However they are worded, all statements below give machine-learned estimates of the named method's results, not calculations or measurements. Some random noise has been added.

System: the N(O)–Sr(Mg) center in B1 MgO; functional: ML-HSE06; complex binding energy for neutral pair from neutral constituents (positive if bound): 0.1 eV.
We report the ML-HSE06 binding energy (positive if they attract) (between neutral defects) for a Sc interstitial defect complexed with Sn-site P in tetragonal SnO as 0.9 eV.
The table lists the ML-HSE06 binding energy (neutral defects, > 0 is attractive) for a vacancy of La next to Ga on La's site in hexagonal La2O3 (P-3m1) as 0.2 eV.
Note that the ML-HSE06 binding energy E_b (neutral pair from neutral constituents, energy released on pairing) for a hafnium–rhenium defect pair (Hf_B–Re_B) in hexagonal BN is about 1.3 eV.
Note on S on O's site next to interstitial Pt in rhombohedral LaAlO3 (R-3c): E_b (positive means attraction) for neutral defects with ML-HSE06 is 0.4 eV.
